Rough figures, taken from calculations and perturbed at random

Compound, Case, Method, Remark, Result
zircon-type ZrSiO4, (V_O + Al_Si) complex, approximate HSE06, -, donor level (0/+1) above Ev 3.69 eV
monoclinic HfO2, (V_Hf + Sn_Hf) complex, approximate HSE06, the host may rearrange around Sn_Hf–v_Hf(0); the host may rearrange around Sn_Hf–v_Hf(-1); Sn_Hf–v_Hf can rearrange into a lower defect, acceptor level (−1/0) above Ev 0.8 eV
3C-SiC, (V_Si + B_Si) complex, approximate HSE06, B_Si–v_Si(+1) can rearrange into a lower defect; B_Si–v_Si(0) can rearrange into a lower defect; B_Si–v_Si can rearrange into a lower defect; at or just beyond a band edge in HSE06, donor level (0/+1) above Ev 0.23 eV
hafnon (HfSiO4), (Si_Hf + F_O) complex, approximate HSE06, F_O–Si_Hf(-5) can rearrange into a lower defect; some electrons of F_O–Si_Hf(-5) may be the host's own; F_O–Si_Hf(-5) may not be converged, transition level (−5/−1) above Ev 7.3 eV